Properties predicted by machine learning:

With ML-r2SCAN+rVV10, we obtain for Ba2ZnScSe5 (Cmc21) a formation energy from the elements of -1.75 eV atom⁻¹.
Calculations on Ca2Pt3Sb (R-3m) with ML-r²SCAN yield a B_0 of 119 GPa.